Surrogate-model predictions

Q: What does surrogate HSE06 give for a complex of O on the P site and substitutional Ti on the In sublattice in zinc-blende InP [F-43m]?
A: The pair binding energy (O_P(0) + Ti_In(0) → O_P–Ti_In(0)) is 0.61 eV.

Q: What does surrogate HSE06 give for the O interstitial as a nearest neighbour of the N interstitial in zinc-blende ZnTe?
A: The reaction energy gain for N_i(-1) + O_i(0) → N_i–O_i(-1) is 0.4 eV.

Task: estimate the ML-r2SCAN result for mobile interstitial Re, q = +1 in SnO [P4/nmm] (tetragonal).
Answer: long-range migration barrier 1.33 eV

Q: What does ML-estimated HSE06 give for niobium substituting for hafnium next to an extra, interstitial fluorine atom in monoclinic HfO2 [P21/c]?
A: The binding energy for Nb_Hf(-1) + F_i(-1) → Nb_Hf–F_i(-2) is -0.03 eV.

Task: estimate the estimated r2SCAN result for the +2 state of mobile interstitial Ge in rhombohedral LiTaO3.
Answer: migration enthalpy 1.72 eV

Task: estimate the estimated HSE06 result for Ca on the In sublattice as a nearest neighbour of the Ca_In substitutional defect in bixbyite In2O3 (remark: shallow levels aren't counted).
Answer: transition level above valence band (0/-1) 1.18 eV

Task: estimate the estimated HSE06 result for Mg on Be's site next to Ti on Be's site in wurtzite BeO.
Answer: equilibrium binding energy at the valence band's top -0.32 eV

Q: What does surrogate HSE06 give for a complex of a C atom occupying an Al site and Sc at an Al site in alpha-Al2O3 [R-3c] (remark: shallow levels aren't counted)?
A: The E(0/-1) − E_VBM is 4.9 eV.

Q: What does surrogate HSE06 give for the Hf_Ge-Mo_Ge complex in α-quartz GeO2?
A: The equilibrium binding energy at the host's own trapped hole's level is 0.12 eV.

Task: estimate the surrogate HSE06 result for a Cu atom at an interstitial site beside S at an O site in β-Ga2O3 (remark: shallow levels aren't counted).
Answer: energy of the +4/+2 transition above the valence band top 1 eV

Q: What does estimated HSE06 give for C on O's site next to Mn on Hf's site in HfZrO4 [Pc] (an ordered alloy) (remark: shallow levels aren't counted)?
A: The location of ε(-1/-4) above the valence band edge is 3.85 eV.

Q: What does surrogate HSE06 give for a nearest-neighbor pair of a H atom at an interstitial site and K substituting for Al in wurtzite AlN [P63mc]?
A: The neutral-state association energy is 4.54 eV.

Q: What does ML-estimated HSE06 give for the nearest-neighbour configuration of Fe on the La sublattice and the Mg_La substitutional defect in hexagonal La2O3 [P-3m1] (remark: shallow levels aren't counted)?
A: The E(-1/-2) − E_VBM is 2.85 eV.

Task: estimate the ML-predicted HSE06 result for the Na_Sn substitutional defect as a nearest neighbour of the La-on-Sn substitution in rutile SnO2.
Answer: reaction energy gain for La_Sn(-1) + Na_Sn(0) → La_Sn–Na_Sn(-1) 1.43 eV

Q: What does ML-estimated HSE06 give for substitutional tantalum on the silicon sublattice paired with an extra, interstitial chlorine atom in Si2N2O [Cmc21]?
A: The binding energy evaluated at mid-gap is 1.98 eV.

Q: What does ML-estimated HSE06 give for Cd on C's site next to N on C's site in 4H-SiC?
A: The complex binding energy, Cd_C(-2) + N_C(+1) → Cd_C–N_C(-1) is 1.26 eV.